Estimated by a model fitted to DFT

With surrogate HSE06, we obtain for the gallium vacancy next to hafnium on the gallium site in wurtzite GaN in P6_3mc a binding energy (positive if they attract) (Hf_Ga(+1) + v_Ga(-1) → Hf_Ga–v_Ga(0)) of 1.04 eV.